Rough figures, taken from calculations and perturbed at random.

Result for As_Ge or As_Si at the Ge/Si0.25Ge0.75(001) heterointerface (1.59·10¹⁴ at./cm²) (remark: the alloy is an ordered stand-in), approximate HSE06 level, dopant energy in bulk Ge relative to bulk Si0.25Ge0.75: -0.03 eV.
Density functional theory with approximate r2SCAN puts the 3D migration energy Em (upper bound) for interstitial Mg diffusion in orthorhombic YF3 (Pnma, 2+ charge state) at 2.16 eV.
With approximate r²SCAN+rVV10 with HSE06 band edges, the valence band offset (film relative to the substrate) for the hexagonal AlN(10-10)/cubic ScN(100) interface is -1.47 eV.
Within the approximate r2SCAN approximation, the lowest energy found at a separation of 2.95 Å relative to the nearest-neighbor pair (charge state +1) for a substitutional N atom neighboring a substitutional Sn atom in cubic diamond (C) takes the value about 1.58 eV.
Using approximate r2SCAN, we find that the ε(+7/+5) − Ev for substitutional C on the O site neighboring substitutional N on the O site in ordered Hf0.5Zr0.5O2 (Pc, ordered arrangement of the alloy atoms) (remark: the host may rearrange around C_O–N_O(+7); C_O–N_O(+7) may not be converged; C_O–N_O(+5) may not be converged; a level of C_O–N_O may be missing) is about -0.58 eV.
Here the ε(0/−1) − Ev for substitutional Ge on the Al site neighboring substitutional Zr on the Al site in wurtzite AlN (P63mc) is given by approximate PBE0 as about 4.68 eV.
System: H at an interstitial site neighboring interstitial O in monoclinic ZrO2 (P21/c); functional: approximate PBE0; E_bind (H(i)⁺¹ + O(i)⁺¹ ⇌ (H(i)–O(i))⁺², positive = bound): -0.43 eV.
We report the approximate r2SCAN E(As site, 2nd GaAs atomic layer) − E(main interface site) for Al0.25Ga0.75As on (001) GaAs with N substitution for As at the interface (1.56·10¹⁴ at./cm²) as 0.31 eV.
With approximate r2SCAN, the E(solute at interface) − E(solute in bulk Si0.5Ge0.5) for substitutional Ga on Ge or Si sites at the Si0.5Ge0.5/Si(110) interface (0.6·10¹⁴ at./cm²) (remark: the alloy is an ordered stand-in) is -0.02 eV.
Entry for interstitial Ca diffusion in diamond-cubic Si (Fd-3m, 2+ charge state): approximate HSE06 barrier to long-range migration in three dimensions = 1.6 eV.
For the orthorhombic AlGaN2(010) [wurtzite (10-10)]/cubic BaS(100) interface, the approximate r²SCAN+rVV10 with HSE06 band edges valence band offset (film relative to the substrate) is about -0.62 eV.
The approximate r2SCAN data give the activation energy of the diffusion coefficient for Cu migration by the vacancy mechanism in W (Im-3m, bcc, on W's site, paired with a vacancy of W) as 5.39 eV.
We report the approximate r2SCAN segregation energy relative to bulk germanium for Li as an interstitial at the interface of Ge on Si(110) (0.8×10¹⁴ per cm²) as 0.01 eV.
Here the valence band offset (Si0.5Ge0.5 relative to Ge) for the interface between the Si0.5Ge0.5 film and the Ge(001) substrate (remark: the alloy is an ordered stand-in) is given by approximate HSE06 as about -0.32 eV.
